Approximate values from a learned model for known or invented materials

amorphous SiO₂/HfO₂ interface modified by a layer of silver oxide | ML-r2SCAN (remark: a learned potential made the glass; this method failed a lab check; the HfO2 is largely crystalline) | threshold shift: -0.945 V
a-SiO₂/(Ho,Zr)Ox/a-HfO₂ (Ho:Zr = 75:25 in the interlayer) | ML-r2SCAN (remark: a learned potential made the glass; this method failed a lab check; the HfO2 is largely crystalline) | threshold shift: -0.278 V
amorphous SiO2/HfO2 with an oxide layer of Tm | ML-r2SCAN (remark: a learned potential made the glass; this method failed a lab check; the HfO2 is largely crystalline) | threshold shift: -0.244 V
a-SiO₂/(Sc,Y)Ox/a-HfO₂ (Sc:Y = 75:25 in the interlayer) | ML-r2SCAN (remark: a learned potential made the glass; this method failed a lab check; the HfO2 is largely crystalline) | threshold shift: -0.188 V
a-SiO₂/(Sn,Ba)Ox/a-HfO₂ (Sn:Ba = 75:25 in the interlayer) | ML-r2SCAN (remark: a learned potential made the glass; this method failed a lab check; the HfO2 is largely crystalline) | threshold shift: -0.442 V
a-SiO₂/(Ta,Sm)Ox/a-HfO₂ (Ta:Sm = 75:25 in the interlayer) | ML-r2SCAN (remark: a learned potential made the glass; this method failed a lab check; the HfO2 is largely crystalline) | threshold shift: -0.194 V
amorphous SiO2/HfO2 with an oxide layer of 75% Ce and 25% Y | ML-r2SCAN (remark: a learned potential made the glass; this method failed a lab check; the HfO2 is largely crystalline) | threshold shift: -0.459 V
a-SiO₂/(P,Nd)Ox/a-HfO₂ (P:Nd = 75:25 in the interlayer) | ML-r2SCAN (remark: a learned potential made the glass; this method failed a lab check; the HfO2 is largely crystalline) | threshold shift: -0.495 V
a-SiO₂/(Li,Hg)Ox/a-HfO₂ (Li:Hg = 50:50 in the interlayer) | ML-r2SCAN (remark: a learned potential made the glass; this method failed a lab check; the HfO2 is largely crystalline) | threshold shift: -0.958 V
amorphous SiO₂/HfO₂ stack with a layer of uranium oxide at a cation areal density of 3.6×10¹⁴ cm⁻² | ML-r2SCAN (remark: a learned potential made the glass; this method failed a lab check; the HfO2 is largely crystalline) | threshold shift: -0.257 V
stack with a mixed oxide of lithium (50%) and carbon (50%) between amorphous SiO₂ and amorphous HfO₂ at a coverage of 3.6×10¹⁴ cations/cm² | ML-r2SCAN (remark: a learned potential made the glass; this method failed a lab check; the HfO2 is largely crystalline) | threshold shift: -0.934 V
a-SiO₂/(Ce,Ge)Ox/a-HfO₂ (Ce:Ge = 50:50 in the interlayer) | ML-r2SCAN (remark: a learned potential made the glass; this method failed a lab check; the HfO2 is largely crystalline) | threshold shift: -0.401 V